Estimated by a model fitted to DFT

## HfMo₂(111) (Fd3̄m)/Li(110) (Im3̄m)
ML-estimated r2SCAN+rVV10 results
work of separation: 2.5 J/m²

## Sc₂C(011̄1) (P3̄m1)/AuSn₄(110) (Ccce)
ML-estimated r2SCAN+rVV10 results
work of separation: 1.91 J/m²

## CuGaS₂(110) (I4̄2d)/HfSe₃(001) (P2₁/m)
ML-estimated r2SCAN+rVV10 results
work of separation: 0.37 J/m²

## Dy(101̄0) (P6₃/mmc)/KMgF₃(100) (Pm3̄m)
ML-estimated r2SCAN+rVV10 results
remark: this method failed a lab check: work of separation
work of separation: 0.88 J/m²

## Re(0001) on top of Ca-terminated orthorhombic perovskite-structured CaTiO₃(010)
ML-estimated r2SCAN+rVV10 results
remark: this method failed a lab check: a work of adhesion's change between two substrates
work of separation: 1.19 J/m²

## P-3m1 CaMg2Bi2(0001) on P-3m1 Tm2O2S(0001)
ML-estimated r2SCAN+rVV10 results
work of separation: 1.01 J/m²

## I-42d AgGaSe2(103) on Cmcm BaZnOS(110)
ML-estimated r2SCAN+rVV10 results
work of separation: 0.75 J/m²

## Mo₂N(001) (I4₁/amd)/GaSb(110) (F4̄3m)
ML-estimated r2SCAN+rVV10 results
remark: this method failed a lab check: work of separation
work of separation: 1.51 J/m²

## Pmn21 Ag3PS4(100) on Pnma BaH2(001)
ML-estimated r2SCAN+rVV10 results
work of separation: 1.12 J/m²

## Pm-3n W(111) on Im-3m Mo(111)
ML-estimated r2SCAN+rVV10 results
work of separation: 5.71 J/m²

## Nb₂B₃(010) (Cmcm)/TlBr(110) (Pm3̄m)
ML-estimated r2SCAN+rVV10 results
remark: this method failed a lab check: work of separation
work of separation: 1.36 J/m²

## MoO₂(001) (P4₂/mnm)/Ba₄As₂O(001) (I4/mmm)
ML-estimated r2SCAN+rVV10 results
remark: this method failed a lab check: work of separation
work of separation: 1.69 J/m²

## ZrTe(101̄0) (P6̄m2)/CuGaSe₂(110) (I4̄2d)
ML-estimated r2SCAN+rVV10 results
remark: this method failed a lab check: work of separation
work of separation: 0.3 J/m²

## TiRu(110) (Pm3̄m)/SrSn(001) (Cmcm)
ML-estimated r2SCAN+rVV10 results
work of separation: 2 J/m²

## AlInN₂(010) (Pmc2₁) [wurtzite (10-10)]/ScAl₃N₄(010) (Cm) [wurtzite (11-20)]
ML-estimated r2SCAN+rVV10 results
work of separation: 1.85 J/m²

## Co₂AlSi₂(0001) (P3̄m1)/ZnS(111)A (F4̄3m)
ML-estimated r2SCAN+rVV10 results
remark: this method failed a lab check: work of separation
work of separation: 1.17 J/m²